Surrogate-model predictions

| formula | theory | remark | work of separation W_sep [J m⁻²] |
|---|---|---|---|
| NbC(100)/TaO₂(100) | surrogate r2SCAN+rVV10 | - | 0.8 |
| Fm-3m KBr(100) on Fd-3m Lu2Ti2O7(100) | surrogate r2SCAN+rVV10 | - | 0.5 |
| Pnnm FeAs2(001) on P63/m Ba4Ta2O9(0001) | surrogate r2SCAN+rVV10 | - | 0.5 |
| SrN₆(001)/TlAsS₂(001) | surrogate r2SCAN+rVV10 | - | 0.3 |
| P63/mmc C(0001) on Pmmn Cu3Ge(001) | surrogate r2SCAN+rVV10 | - | 0.4 |
| Bi₂MgO₆(110)/Pb₃O₄(100) | surrogate r2SCAN+rVV10 | - | 0.9 |
| Ta₃N₅(001)/Ca₂Ga₂O₅(010) | surrogate r2SCAN+rVV10 | - | 1.9 |
| I4/mcm Ir3Si(001) on Pnma Sr3SiO(010) | surrogate r2SCAN+rVV10 | this method failed a lab check: work of separation | 2.2 |
| Pbam Ru5Si3(010) on Cmcm ZrSi(111) | surrogate r2SCAN+rVV10 | - | 3.8 |
| YTaO₄(001)/SrCu₂O₂(100) | surrogate r2SCAN+rVV10 | - | 1.2 |
| RuAl₂(001)/Sc₂O₂S(0001) | surrogate r2SCAN+rVV10 | - | 0.9 |
| AlGaAs₂(112) [zincblende (110)]/ZnGa₂O₄(110) | surrogate r2SCAN+rVV10 | - | 1.4 |
| Fd-3m ZrMo2(111) on P63/mmc Re(0001) | surrogate r2SCAN+rVV10 | - | 5.8 |
| Fd-3m PrPt2(110) on Pa-3 PdSb2(110) | surrogate r2SCAN+rVV10 | - | 2.5 |
| ThRh₃(110)/TaNi₃(010) | surrogate r2SCAN+rVV10 | - | 5 |
| KLaTe₂(10-14)/Cs₂P₃(001) | surrogate r2SCAN+rVV10 | - | 0.2 |